Surrogate-model predictions

crystal  symmetry  case  theory  remark  result
wurtzite AlN  P63mc  Ba in place of one Al atom next to O replacing a N atom  surrogate HSE06  shallow levels aren't counted  location of ε(-1/-2) above the valence band edge 5.55 eV
SiC  -  N in interstitial configuration [+1], 4H  ML-predicted HSE06  -  kinetic barrier to long-range diffusion 2.57 eV
β-Si3N4  -  Ta_Si-V_N complex  ML-predicted HSE06  shallow levels aren't counted  transition level above valence band (-2/-3) 5.39 eV
hafnon, HfSiO4  -  La on Si's site next to interstitial H  estimated HSE06  -  binding energy for E_F pinned at mid-gap 1 eV
zinc-blende SiGe  F-43m  nearest-neighbour configuration of one H atom in an interstitial position and Pd substituting for Si, an ordered alloy  surrogate HSE06  shallow levels aren't counted  -1/-2 charge-state transition energy above the VBM 1.03 eV
ZnO  P63mc  carbon migration by the interstitial mechanism, wurtzite, charge 0  ML-predicted r2SCAN  -  migration energy 1.47 eV
HfZrO4  Pc  one Cr atom in an interstitial position immediately neighbouring Na at an interstitial site, an ordered alloy  ML-HSE06  shallow levels aren't counted  transition level for +3/+2 relative to the VBM 2.79 eV
rhombohedral LaAlO3  -  Ti on La's site next to interstitial Be  surrogate HSE06  -  binding energy (positive if they attract) (Ti_La(0) + Be_i(+2) → Ti_La–Be_i(+2)) 0.87 eV
polar orthorhombic HfO2  -  Ta_Hf-Be_i complex  ML-predicted HSE06  -  binding energy for E_F pinned at the host's own trapped hole's level -0.13 eV
wurtzite GaN  -  O_N-Ga_i pair  ML-estimated HSE06  shallow levels aren't counted  transition level above valence band (+1/0) 2.78 eV
hexagonal BN  -  C on B's site next to Ga on B's site  ML-estimated HSE06  shallow levels aren't counted  transition level above valence band (0/-1) 4.72 eV
zinc-blende GaAs  -  Cl_As substitutional defect and interstitial Be on neighbouring sites  ML-estimated HSE06  -  binding energy of the 0 complex 0.9 eV
YOF  -  As on Y moving with a neighbouring V_Y [-1], rhombohedral  ML-estimated HSE06  -  rate-limiting migration barrier 3.18 eV
monoclinic Ga2O3  -  Sb-on-Ga substitution and a single Ca atom replacing Ga on neighbouring sites  estimated HSE06  shallow levels aren't counted  +1/-1 ionization level above the VBM 3.78 eV
m-ZrO2  -  nearest-neighbor pair of scandium replacing a zirconium atom and substitutional carbon on the zirconium sublattice  surrogate HSE06  -  stabilization energy of the pair in C_Zr(+2) + Sc_Zr(0) → C_Zr–Sc_Zr(+2) 0.92 eV
bixbyite Sc2O3  -  single N interstitial paired with a single B atom replacing Sc at nearest-neighbour distance  estimated HSE06  -  binding energy for B_Sc(0) + N_i(-3) → B_Sc–N_i(-3) 1.83 eV
zinc-blende InP  -  Ga at a P site paired with a Ni atom at an interstitial site  ML-predicted HSE06  shallow levels aren't counted  +2/+1 charge-state transition energy above the VBM 0.23 eV
c-In2O3  -  nearest-neighbor pair of Te on the O site and Cu replacing an In atom  ML-HSE06  shallow levels aren't counted  0/-2 level, VBM-referenced 2.32 eV
cubic AlAs  -  vacancy left by a missing As atom in the first coordination shell of F substituting for As  estimated HSE06  shallow levels aren't counted  ε(+2/+1) referenced to the valence band edge 0.58 eV
α-quartz GeO2  P3121  Cl_O substitutional defect directly beside As occupying one Ge site  surrogate HSE06  shallow levels aren't counted  depth of the +2/0 level below the CBM 2.4 eV
ZrSiO4  I41/amd  gallium at a silicon site next to a vacant silicon site  estimated HSE06  -  fixed-charge binding energy for Ga_Si(-1) + v_Si(0) → Ga_Si–v_Si(-1) 0.18 eV
α-Al2O3  R-3c  N on O's site next to S on O's site  ML-estimated HSE06  shallow levels aren't counted  0/-1 charge-state transition energy above the VBM 3.33 eV
cuprite Cu2O  -  Mg substituting for Cu and the C_i defect side by side  estimated HSE06  shallow levels aren't counted  transition level above valence band (0/-1) 1.4 eV
CuAu-type InGaAs2  -  Sn on Ga's site next to interstitial N, an ordered alloy  ML-estimated HSE06  -  binding energy for all-neutral constituents 0.62 eV
Ir  Fm-3m  Te_Ir–V_Ir complex, fcc  surrogate r2SCAN  -  diffusion barrier 2.43 eV
zinc-blende ZnS  -  nearest-neighbour pair of a single Mn interstitial and substitutional Ti on the Zn site  ML-estimated HSE06  shallow levels aren't counted  transition level above valence band (+1/0) 2.6 eV
TaN  P-6m2  vacancy-mediated Sn diffusion, WC-type, on N's site, paired with a vacancy of N  surrogate r2SCAN  -  diffusion barrier 5.62 eV
germanium  -  interstitial Si atoms, q = 0  ML-predicted r2SCAN  -  migration energy 0.56 eV
rock-salt MgO  -  Ge_Mg-Sc_Mg complex  ML-estimated HSE06  -  energy gain upon Ge_Mg(+2) + Sc_Mg(+1) → Ge_Mg–Sc_Mg(+3) -0.77 eV
diamond  -  gallium replacing a carbon atom paired with an extra, interstitial nitrogen atom  surrogate HSE06  shallow levels aren't counted  +1/0 level, VBM-referenced 0.61 eV
bixbyite Y2O3  -  Ni on Y's site next to Si on Y's site  ML-predicted HSE06  -  fixed-charge binding energy for Ni_Y(-2) + Si_Y(+1) → Ni_Y–Si_Y(-1) 1.02 eV
rutile SnO2  -  Al_Sn-Ni_i complex  surrogate HSE06  -  binding energy (positive if they attract) (Al_Sn(0) + Ni_i(+2) → Al_Sn–Ni_i(+2)) 1.37 eV